# Learned estimates of DFT results for materials that may not exist (not first-principles results)

At the ML-r2SCAN+D4 level, the (110) facet of beryllium aluminum sulfide (BeAl4S8) in F-43m shows a γ_surf of 0.27 J m⁻².
At the ML-DFT-r2SCAN level, the (103) surface of GePd4Pt3 in I4/mmm shows an E_vac − E_F of 4.92 eV.
At the ML-r2SCAN with hybrid band edges level, the Al0.6Sr0.4O1.3/4H-SiC interface (remark: a learned potential made the glass; this method failed a lab check) shows a barrier height for electrons going from 4H-SiC to Al0.6Sr0.4O1.3 of 0.70 eV.
At the ML model of a dielectric-dependent hybrid + SOC level, SrZrO3/AgNbO3 on AgNbO3(001) (remark: this method failed a lab check) shows a barrier height for holes going from SrZrO3 to AgNbO3 of -1.23 eV.
According to an ML model of a dielectric-dependent hybrid + SOC, the Sr0.5Pb0.5Hf0.5Ge0.5O3/LaScO3 interface on PbHfO3(001) (remark: this method failed a lab check) has a barrier height for electrons going from Sr0.5Pb0.5Hf0.5Ge0.5O3 to LaScO3 of 1.16 eV.
At the ML-DFT-HSE06 level, amorphous As0.58S0.42 (remark: a learned potential made the glass) shows a predicted E_g (without band tails) of 2.26 eV.
According to ML-DFT-r2SCAN, the Mg-Zr-Pd compound MgZr2Pd in P4/mmm has a shear modulus of 36.8 GPa.
According to ML-r2SCANh, lithium uranium oxide (LiUO3) in R3c has a static ε_r of 20.5.
According to ML-DFT-r2SCAN, a neutral N vacancy in Ca7Zr14Cr2N8 in P2/m (N-rich) has a formation enthalpy of 4.12 eV.
According to ML-DFT-HSE06, an O self-interstitial in (H3O)LiTeO4 in Pna21 (remark: further charges may be stable) has an acceptor level (0/-) above E_v of 2.48 eV.
At the ML-r2SCAN+rVV10 level, titanium vanadium selenide (TiV3Se8) in R-3m shows a formation energy of -0.93 eV/atom.
According to ML-HSE06 + SOC, the InP/AlSb interface on In0.25Ga0.75As(001) (remark: this method failed a lab check) has a barrier height for holes going from InP to AlSb of -0.97 eV.
At the ML-DFT-r2SCAN level, K2Hf4Mo3O3 in C2 shows a predicted band gap of 0.00 eV.
At the ML-r2SCAN with HSE06 band edges level, S on As's site in KSr7As3Te3 in R3 (in the growth that favours it most) (remark: further charges may be stable) shows a defect formation energy E^f for a mid-gap Fermi level of 0.11 eV.
At the ML-DFT-r2SCAN level, LaW6Cl2 in I4mm shows a bulk resistivity at room temperature of 38.3 uOhm cm.
According to ML-r2SCAN+rVV10, CoAl(110) on YAlO3(001) (orthorhombic perovskite structure) (remark: this method failed a lab check) has an ideal work of separation of 1.63 J m⁻².
At the ML-r2SCAN with HSE06 band edges level, a Br-on-S substitution in Cu2In2Se3S in C2 (remark: further charges may be stable) shows an acceptor level (0/-) above E_v of 1.13 eV.
At the ML-r2SCAN+rVV10 level, SnI2 (2L) (remark: this method failed a lab check) shows a W_sep of 0.186 J m⁻².
At the ML-DFT-r2SCAN level, the (110) surface of MgZnSnO4 in Imma shows an adsorption energy E_ads of F at the r2SCAN level of 0.79 eV.
At the ML-r2SCAN+rVV10 level, silver gold tantalum sulfide (Ag2AuTaS4) in Pmn21 shows a shear modulus of 9.6 GPa.
According to ML-DFT-r2SCAN, LiSiTaO5 in C2/c has a shear modulus of 65 GPa.
According to ML-r2SCAN+rVV10 with HSE06 band edges, the hexagonal WS2 (0001)/cubic Si (111) interface, coincidence cell 2 has a barrier height for holes going from WS2 to Si of -0.10 eV.
According to ML-DFT-HSE06, the (101) facet of barium magnesium oxide (BaMgO2) in Pnma (from the bulk band edges) has an ionization energy of 4.26 eV.
According to ML-r2SCAN+U, Sr3NiGe2O8 in P-3m1 has a CBM effective mass of 5.6 m_e.
According to an ML model of a dielectric-dependent hybrid + SOC, the Ba0.5Pb0.5ZrO3/Ca0.5Pb0.5ZrO3 interface on Ba0.5Pb0.5ZrO3(001) (remark: this method failed a lab check) has a barrier height for holes going from Ba0.5Pb0.5ZrO3 to Ca0.5Pb0.5ZrO3 of -0.41 eV.
At the ML-DFT-r2SCAN level, a neutral Ge monovacancy in titanium germanide (Ti5Ge4) in P41212 (germanium-rich environment) shows a formation enthalpy of 2.94 eV.
At the ML-DFT-r2SCAN level, HfGe4O10 in Pmmm shows a lattice contribution to the thermal conductivity at 300 K (directional average, single isotope per element, r2SCAN + BTE) of 21.9 W m⁻¹ K⁻¹.
At the ML-DFT-r2SCAN level, barium calcium zirconium oxide (Ba2CaZr2O7) in I4/mmm shows a formation energy of -3.44 eV/atom.
At the ML-r2SCAN+rVV10 with HSE06 band edges level, the rhombohedral KPrS2 (0001)/rhombohedral InSe (0001) interface (remark: 4f levels left out) shows a barrier height for holes going from KPrS2 to InSe of 1.22 eV.
According to ML-DFT-r2SCAN, the (110) surface of Cu2AuIn in Pmmn has a γ_surf of 0.94 J m⁻².
According to ML-DFT-HSE06, Zn2Pd16SeS8 in F-43m has a predicted band gap of 0.00 eV.
According to ML-DFT-r2SCAN, the Ti3AlC2/diamond (110) metal-semiconductor junction has an interfacial energy of 0.96 J m⁻².